Properties predicted by machine learning for known or invented materials:

| compound | symmetry | case | method | remark | result |
|---|---|---|---|---|---|
| Pt(110)–1L BiOI interface | - | - | ML-r2SCAN+rVV10 | - | unrelaxed W_sep 0.95 J/m² |
| Hf4ON3 | P3m1 | - | ML-PBEsol | - | heat of formation -2.02 eV atom⁻¹ |
| Pd8In2Al | Immm | - | ML-r²SCAN | - | heat of formation -0.52 eV atom⁻¹ |
| Sc3Si5ON9 | Pbcm | - | ML-r²SCAN | - | shear modulus G 121 GPa |
| Ca2Bi2O5 | P21/c | - | ML-HSE06 | - | estimated electronic band gap 3.06 eV |
| Sc4P3 | R-3m | (0001) surface | ML-r²SCAN | - | surface energy γ 1.12 J/m² |
| KV5Se8 | Cm | - | ML-r²SCAN | - | shear modulus G 32.9 GPa |
| Au3In | P21/m | (100) surface | ML-r²SCAN | - | surface energy γ 0.71 J/m² |
| K2Au2TiTe4 | I222 | - | ML-r2SCAN+rVV10 | - | estimated electronic band gap 0.81 eV |
| Sb3Mo4W2Se3O15 | P63mc | - | ML-r2SCAN+rVV10 | - | estimated electronic band gap 0.72 eV |
| AgMgAlF6 | P-31c | - | ML-r²SCAN | - | effective mass of holes 7.6 m₀ |
| Rb2CdO2 | Pbcn | - | ML-r²SCAN | without LO-TO splitting | highest optical phonon frequency at Γ 475 cm-1 |
| MnICl2 | C2/m | - | ML-r2SCAN+U+rVV10 | - | estimated electronic band gap 0.06 eV |
| Zn2SnSiAs4 | I-42m | - | ML-r2SCAN+rVV10 | - | κL (avg., isotopically pure, 300 K, r2SCAN-BTE) 18.5 W/m-K |
| Ca5PaN5 | C2/m | - | ML-r²SCAN | - | effective mass of electrons 0.48 m₀ |
| Lu3InC | Pm-3m | - | ML-r2SCAN, quasi-harmonic to first order | - | r²SCAN orientation-averaged coefficient of linear thermal expansion at 300 K 7.9 10⁻⁶/K |